# Output of a DFT surrogate for real and hypothetical materials (not simulated directly)

K(110) on VB(101) (CrB structure); ML-r2SCAN+rVV10 (remark: this method failed a lab check); work of separation 1.09 J/m²
Au(001) on top of MgF₂(101) (rutile structure); ML-r2SCAN+rVV10 (remark: this method failed a lab check); work of separation 0.45 J/m²
Os(0001) on top of Ti-terminated Ti₂AlC(0001) (211 MAX structure); ML-r2SCAN+rVV10 (remark: this method failed a lab check); work of separation 6.13 J/m²
CuPd(110) on top of TiO2-terminated BaTiO₃(001) (cubic perovskite structure); ML-r2SCAN+rVV10 (remark: this method failed a lab check); work of separation 1.48 J/m²
RuAl(110) on top of NaTaO₃(120) (orthorhombic perovskite structure); ML-r2SCAN+rVV10 (remark: this method failed a lab check); work of separation 1.06 J/m²
Pd(111) on top of CoSi(110) (FeSi structure); ML-r2SCAN+rVV10 (remark: this method failed a lab check); work of separation 3.85 J/m²
Sr(111) on top of B-terminated ReB₂(0001) (rhenium diboride structure); ML-r2SCAN+rVV10 (remark: this method failed a lab check); work of separation 2.25 J/m²
Cu₃Au(111) on top of Ni₂Si(101) (Co2Si structure); ML-r2SCAN+rVV10 (remark: this method failed a lab check); work of separation 3.18 J/m²
CuAu(101) on top of SrHfO₃(001) (orthorhombic perovskite structure); ML-r2SCAN+rVV10 (remark: this method failed a lab check); work of separation 1.09 J/m²
La(001) on top of Al₂O₃(112̄0) (corundum structure); ML-r2SCAN+rVV10 (remark: this method failed a lab check); work of separation 1.73 J/m²
K(110) on top of OsB₂(110) (ruthenium diboride structure); ML-r2SCAN+rVV10 (remark: this method failed a lab check); work of separation 1.51 J/m²
Mg(0001) on top of SnO₂(100) (rutile structure); ML-r2SCAN+rVV10 (remark: this method failed a lab check); work of separation 3.33 J/m²
Au(001) on top of MgSiN₂(100) (β-NaFeO2 structure); ML-r2SCAN+rVV10 (remark: this method failed a lab check); work of separation 1.61 J/m²
Ir(001) on top of Mo-terminated SrMoO₃(001) (cubic perovskite structure); ML-r2SCAN+rVV10 (remark: this method failed a lab check); work of separation 3.20 J/m²
AgMg(110) on top of TaN-terminated TaN(0001) (ε-TaN structure); ML-r2SCAN+rVV10 (remark: this method failed a lab check); work of separation 2.06 J/m²
Ru(0001) on top of Mo₂N(001) (anti-anatase structure); ML-r2SCAN+rVV10 (remark: this method failed a lab check); work of separation 4.22 J/m²
Ni(111) on top of PtSi(111) (MnP structure); ML-r2SCAN+rVV10 (remark: this method failed a lab check); work of separation 3.47 J/m²
AgMg(110) on MoSi2(110) (molybdenum disilicide structure); ML-r2SCAN+rVV10 (remark: this method failed a lab check); work of separation 2.20 J/m²
Zn(0001) on top of HfC(110) (rock salt structure); ML-r2SCAN+rVV10 (remark: this method failed a lab check); work of separation 3.03 J/m²
Au(001) on top of LaInO₃(100) (orthorhombic perovskite structure); ML-r2SCAN+rVV10 (remark: this method failed a lab check); work of separation 1.07 J/m²
Ni(001) on top of In₂O₃(110) (bixbyite structure); ML-r2SCAN+rVV10 (remark: this method failed a lab check); work of separation 2.20 J/m²
K(110) on MgTiO3(10−14) (ilmenite structure); ML-r2SCAN+rVV10 (remark: this method failed a lab check); work of separation 0.62 J/m²
Ag(001) on top of TaSi₂(101̄1) (C40 structure); ML-r2SCAN+rVV10 (remark: this method failed a lab check); work of separation 2.26 J/m²
Rh(111) on V-ended V3Si(001) (A15 structure); ML-r2SCAN+rVV10 (remark: this method failed a lab check); work of separation 5.31 J/m²
Bi(0001) on top of Sr-terminated SrZrO₃(101) (orthorhombic perovskite structure); ML-r2SCAN+rVV10 (remark: this method failed a lab check); work of separation 0.37 J/m²
Os(0001) on top of CoSi₂(111) (fluorite structure); ML-r2SCAN+rVV10 (remark: this method failed a lab check); work of separation 4.35 J/m²
W(110) on top of WO₂(100) (tugarinovite structure); ML-r2SCAN+rVV10 (remark: this method failed a lab check); work of separation 2.79 J/m²
Co(0001) on top of B-terminated HfB₂(0001) (aluminium diboride structure); ML-r2SCAN+rVV10 (remark: this method failed a lab check); work of separation 5.01 J/m²
Mo(110) on top of Ta₂O₅(111) (B-type pentoxide structure); ML-r2SCAN+rVV10 (remark: this method failed a lab check); work of separation 1.87 J/m²
Co(0001) on top of RuO₂(110) (rutile structure); ML-r2SCAN+rVV10 (remark: this method failed a lab check); work of separation 2.59 J/m²
Ta(110) on top of SrO(001) (rock salt structure); ML-r2SCAN+rVV10 (remark: this method failed a lab check); work of separation 1.27 J/m²
Os(0001) on top of WO₂(111) (tugarinovite structure); ML-r2SCAN+rVV10 (remark: this method failed a lab check); work of separation 2.37 J/m²